Machine-learning estimates, not calculations

{"compound": "orthorhombic Ag3Sn (001)/TiSi2 (111) [Fddd] junction", "method": "ML-predicted r²SCAN+rVV10", "work of separation [J/m²]": 1.5}
{"compound": "cubic SiC2N4 (111)/β-TeO3 (0001) junction", "method": "ML-predicted r²SCAN+rVV10", "work of separation [J/m²]": 1.6}
{"compound": "cubic LuMg (110)/orthorhombic Ru2Si (010) junction", "method": "ML-predicted r²SCAN+rVV10", "work of separation [J/m²]": 3.9}
{"compound": "hexagonal Sc5Ge3 (10-10)/rhombohedral NaLuS2 (10-14) junction", "method": "ML-predicted r²SCAN+rVV10", "remark": "this method failed a lab check: work of separation", "work of separation [J/m²]": 1.3}